Machine-learning estimates, not calculations

bismuth(0001) (R3̄m) deposited on Cr₅B₃(112) (I4/mcm) by surrogate r2SCAN+rVV10 -> work of separation per unit area 2.13 J/m^2
potassium zinc fluoride (100) (Pm3̄m) deposited on magnesium ditelluride (110) (Pa3̄) by surrogate r2SCAN+rVV10 -> work of separation per unit area 0.63 J/m^2
Bi₂GeO₅(110) (Cmc2₁) deposited on copper tantalum selenide (110) (P4̄3m) by surrogate r2SCAN+rVV10 -> work of separation per unit area 0.93 J/m^2
P3121 IrGe4(10-11) on Fm-3m Ag(110) by surrogate r2SCAN+rVV10 -> work of separation per unit area 1.68 J/m^2
cadmium chloride (0001) (R3̄m) deposited on KAs(001) (P2₁2₁2₁) by surrogate r2SCAN+rVV10 -> work of separation per unit area 0.28 J/m^2
Cs₂HgO₂(110) (I4/mmm) deposited on mercuric iodide (001) (P4₂/nmc) by surrogate r2SCAN+rVV10 -> work of separation per unit area 0.25 J/m^2
TmTl(110) (Pm3̄m) deposited on zinc tin arsenide (110) (I4̄2d) by surrogate r2SCAN+rVV10 (remark: this method failed a lab check: work of separation) -> work of separation per unit area 1.63 J/m^2
trinickel boride (010) (Pnma) deposited on PdCu₃(111) (Pm3̄m) by surrogate r2SCAN+rVV10 -> work of separation per unit area 4.04 J/m^2
I4/m Nb5Se4(110) on Pnnm CaBr2(100) by surrogate r2SCAN+rVV10 (remark: this method failed a lab check: work of separation) -> work of separation per unit area 0.55 J/m^2
Nb₃Al₂C(110) (P4₁32) deposited on rubidium hexachlorotellurate (110) (Fm3̄m) by surrogate r2SCAN+rVV10 (remark: this method failed a lab check: work of separation) -> work of separation per unit area 2.06 J/m^2
niobium nitride (100) (Fm3̄m) deposited on diplatinum silicide (112) (I4/mmm) by surrogate r2SCAN+rVV10 -> work of separation per unit area 2.28 J/m^2
P6/mmm LaZn5(10-10) on Fm-3m ThGe(100) by surrogate r2SCAN+rVV10 -> work of separation per unit area 2.03 J/m^2
I-4 ZnGa2S4(100) on Fm-3m MgS(100) by surrogate r2SCAN+rVV10 -> work of separation per unit area 0.28 J/m^2
lanthanum dihydride (111) (Fm3̄m) deposited on silica(110) (I4̄2d) by surrogate r2SCAN+rVV10 (remark: this method failed a lab check: work of separation) -> work of separation per unit area 2.13 J/m^2
PdGa(100) (P2₁3) deposited on calcium oxide (100) (Fm3̄m) by surrogate r2SCAN+rVV10 (remark: this method failed a lab check: work of separation) -> work of separation per unit area 1.18 J/m^2
trinickel boride (001) (Pnma) deposited on FeCo(110) (Pm3̄m) by surrogate r2SCAN+rVV10 -> work of separation per unit area 4.48 J/m^2